Machine-learning estimates, not calculations

Task: estimate the surrogate HSE06 result for vacancy-mediated In diffusion in HfO2 [P21/c] (monoclinic, on Hf's site, paired with a vacancy of Hf, charge -5).
Answer: diffusion barrier 2.49 eV